ML-r²SCAN predicts that Ru$_2$B$_3$/AlGaSb$_2$(110) has a specific interfacial energy of 0.86 J/m².
ML-r²SCAN gives CsH$_3$P$_2$O$_7$·H$_2$O (P-1, triclinic) an effective mass of electrons of 0.53 mₑ.
an ML model of the study of adsorption in HSE06 (starting from r2SCAN's structures) gives a (001)-oriented surface of lanthanum copper germanide LaCu$_6$Ge$_2$ (P4/mmm, tetragonal) a H adsorption energy (HSE06) of -0.11 eV.
ML-r2SCAN+rVV10 with HSE06 band edges predicts that CuPd(110)/thortveitite-type yttrium disilicate (111) has a Φ$_{Bn}$ of 2.90 eV.
ML-r²SCAN predicts that Zn and Pd on each other's sites in PdZn (P213) (charge: 0) has an antisite pair formation energy (nearby sites) of 1.20 eV.
ML-r²SCAN predicts that a (10-10)-oriented surface of erbium oxysulfide (Er$_2$O$_2$S) (P-3m1, trigonal) (from the bulk band edges) (remark: 4f levels left out) has a VBM depth below vacuum of 6.39 eV.
ML-r2SCAN and r2SCAN+rVV10 gives Li2Bi3TeBr9 (P21/c) a high-frequency relative permittivity of 5.34.
ML-r2SCAN with HSE06 band edges predicts that the point defect P$_{\mathrm{As}}$ in titanium rhodium iridium arsenide Ti$_2$RhIrAs$_2$ (Pm, monoclinic) (in the growth that favours it most) (remark: further charges may be stable) has an energy of defect formation with the Fermi level at the gap centre of 0.31 eV.
ML-r2SCAN+rVV10 predicts that CB$_6$(111) [Pm-3m] on top of tetragonal strontium orthotitanate (001), coincidence cell 2 (remark: this method failed a lab check) has a work of separation W$_{sep}$ of 1.59 J/m².
an ML model of the study of adsorption in HSE06+D4 (starting from r2SCAN's structures) gives a (001)-oriented surface of gadolinium cobalt gallium silicide Gd$_2$CoGa$_4$Si$_2$ (I4/mmm, tetragonal) a HSE06-D4 adsorption energy of H$_2$O of -0.70 eV.
ML-r²SCAN gives uranyl divanadate (U$_2$V$_2$O$_{11}$) (P2$_1$/c, monoclinic) a hole effective mass of 7.9 mₑ.
ML-r²SCAN gives the titanium niobium gallium nitride TiNbGaN (P-6m2, hexagonal) a compression modulus of 185 GPa.